Calculated results with some random noise added

Q: What does approximate HSE06 give for P replacing a S atom paired with a vacancy on the Mo site in bulk 2H-MoS2 (remark: P_S–v_Mo(0) can rearrange into a lower defect; P_S–v_Mo can rearrange into a lower defect)?
A: The neutral-state association energy is 1.56 eV.

Q: What does approximate HSE06 give for the Al_Mg-F_O complex in MgO (space group Fm-3m)?
A: The binding energy in the neutral charge state is 1.08 eV.

Task: estimate the approximate HSE06 result for a nearest-neighbor pair of fluorine on the oxygen site and a F_O substitution in rutile SnO2 (space group P42/mnm).
Answer: E_B (neutral) -0.09 eV

Q: What does approximate HSE06 give for an extra, interstitial F atom beside Mg at a Si site in 4H-SiC?
A: The neutral-state association energy is 2.74 eV.

Task: estimate the approximate HSE06 result for a complex of Al on the Si site and Sb substituting for Si in c-Si.
Answer: binding energy in the neutral charge state 1.89 eV

Task: estimate the approximate HSE06 result for Sc in place of one Al atom paired with Si in place of one Al atom in wurtzite AlN (space group P63mc).
Answer: binding energy of the complex formed via Sc_Al(0) + Si_Al(+1) → Sc_Al–Si_Al(+1) -0.11 eV

Task: estimate the approximate HSE06 result for the F_O-Sb_Ge complex in rutile GeO2 (space group P42/mnm).
Answer: binding energy (positive if they attract) (F_O(+1) + Sb_Ge(+1) + 2 e⁻ → F_O–Sb_Ge(0)) 0.21 eV

Q: What does approximate HSE06 give for barium in place of one hafnium atom paired with interstitial copper in monoclinic HfO2 (remark: the host may rearrange around Ba_Hf(0))?
A: The binding energy (positive if they attract) (between neutral defects) is 5.26 eV.

Task: estimate the approximate HSE06 result for a nearest-neighbor pair of an extra, interstitial H atom and Si in place of one Sc atom in cubic Sc2O3 (space group Ia-3).
Answer: binding energy (positive if they attract) (between neutral defects) 2.91 eV

Task: estimate the approximate HSE06 result for Si on Ga's site next to a vacancy of As in CuAu-I ordered InGaAs2 (space group P-4m2) (an ordered alloy).
Answer: charge-conserving binding energy for Si_Ga(+1) + v_As(+1) + e⁻ → Si_Ga–v_As(+1) -0.04 eV

Task: estimate the approximate HSE06 result for the C_O-Ti_Zr pair in monoclinic ZrO2 (space group P21/c).
Answer: energy released by the reaction C_O(-2) + Ti_Zr(0) → C_O–Ti_Zr(-2) 0.78 eV

Q: What does approximate HSE06 give for the Sn_Ga substitutional defect and substitutional Hf on the In site on neighbouring sites in InGaZnO4 (space group P2/m) (an ordered alloy) (remark: Hf_In–Sn_Ga(+2) can rearrange into a lower defect)?
A: The binding energy in the neutral charge state is -0.53 eV.

Q: What does approximate HSE06 give for the Zn_In-V_O complex in bixbyite In2O3?
A: The binding energy, neutral complex from neutral partners is 3.35 eV.

Q: What does approximate HSE06 give for the P-on-Si substitution as a nearest neighbour of one P atom in place of a host Si atom in α-quartz SiO2 (space group P3221) (remark: the host may rearrange around P_Si–P_Si(0))?
A: The charge-conserving binding energy for P_Si(-1) + P_Si(+1) → P_Si–P_Si(0) is 2.1 eV.

Task: estimate the approximate HSE06 result for the Sn-on-Zn substitution as a nearest neighbour of one S atom in place of a host O atom in wurtzite ZnO (space group P63mc).
Answer: binding energy (positive if they attract) (S_O(0) + Sn_Zn(+1) + e⁻ → S_O–Sn_Zn(0)) -0.35 eV

Q: What does approximate HSE06 give for Mg in place of one Al atom next to a vacant Al site in rhombohedral perovskite LaAlO3 (remark: the host may rearrange around v_Al(-1))?
A: The charge-conserving binding energy for Mg_Al(-1) + v_Al(-1) → Mg_Al–v_Al(-2) is 0.46 eV.

Q: What does approximate HSE06 give for Ga occupying one Al site immediately neighbouring a single Al vacancy in corundum (Al2O3) (remark: Ga_Al–v_Al can rearrange into a lower defect; v_Al can rearrange into a lower defect)?
A: The charge-neutral pair binding energy is 0.36 eV.

Task: estimate the approximate HSE06 result for B on Si's site next to B on Si's site in sinoite (Si2N2O) (remark: the host may rearrange around B_Si–B_Si(0)).
Answer: fixed-charge binding energy (q = 0) 1.5 eV

Task: estimate the approximate HSE06 result for interstitial C next to interstitial H in diamond.
Answer: pair binding energy at total charge +1 3.49 eV

Task: estimate the approximate HSE06 result for a single Mo atom replacing W in the first coordination shell of C at a site normally held by S in 2H-WS2 (space group P63/mmc).
Answer: reaction energy gain for C_S(-1) + Mo_W(0) → C_S–Mo_W(-1) -0.27 eV

Task: estimate the approximate HSE06 result for a nearest-neighbor pair of a hydrogen interstitial and sodium on the cadmium site in zinc-blende CdTe (space group F-43m).
Answer: E_B (neutral) 1.94 eV

Task: estimate the approximate HSE06 result for a N_O substitution paired with yttrium at a zirconium site in HfZrO4 (space group Pc) (an ordered alloy) (remark: the host may rearrange around N_O–Y_Zr(+6); N_O–Y_Zr(+6) may not be converged; the host may rearrange around N_O(+5); N_O(+5) may not be converged; the host may rearrange around Y_Zr(+1)).
Answer: binding energy (positive if they attract) (N_O(+5) + Y_Zr(+1) → N_O–Y_Zr(+6)) 1.3 eV

Q: What does approximate HSE06 give for a nearest-neighbor pair of an oxygen vacancy and a vacancy on the oxygen site in Cu2O (space group Pn-3m)?
A: The binding energy (positive if they attract) (between neutral defects) is 0.02 eV.

Q: What does approximate HSE06 give for the N_O-Ti_Hf complex in hafnon, HfSiO4?
A: The binding energy (attraction positive) for N_O(-1) + Ti_Hf(-1) → N_O–Ti_Hf(-2) is -0.8 eV.